Surrogate-model predictions

compound & symmetry & system & method & remark & result \\
\hline
bixbyite In2O3 & - & complex of a single Cl atom replacing O and the Be_In substitutional defect at nearest-neighbour separation & ML-predicted HSE06 & shallow levels aren't counted & (+1/0) level measured from the valence band maximum 0.66 eV \\
2H-WSe2 & P63/mmc & nearest-neighbor pair of interstitial Ni and Be substituting for W & estimated HSE06 & - & binding energy associated with Be_W(-3) + Ni_i(0) → Be_W–Ni_i(-3) 1.34 eV \\
4H-SiC & - & nearest-neighbor pair of a N atom at an interstitial site and B substituting for C & estimated HSE06 & shallow levels aren't counted & 0/-1 thermodynamic level (from VBM) 2.34 eV \\
theta-Al2O3 & C2/m & Hf_Al substitutional defect and one Ca atom in place of a host Al atom side by side & ML-estimated HSE06 & - & charge-conserving binding energy for Ca_Al(0) + Hf_Al(+1) → Ca_Al–Hf_Al(+1) 0.27 eV \\
HfZrO4 & Pc & complex of F at an O site and substitutional Te on the O sublattice, an ordered alloy & ML-estimated HSE06 & shallow levels aren't counted & ε(-1/-3) above the valence band maximum 5.28 eV \\
bulk 2H-WS2 & - & extra Mn atom between lattice sites as a nearest neighbour of an interstitial Cl atom & surrogate HSE06 & - & neutral binding energy 1.09 eV \\
BN & - & interstitially diffusing Co, q = 0, hexagonal & ML-estimated r2SCAN & - & diffusion barrier 0.16 eV \\
polar orthorhombic HfO2 & - & Ta on Hf's site next to W on Hf's site & ML-estimated HSE06 & shallow levels aren't counted & transition level for -5/-7 relative to the VBM 5.76 eV \\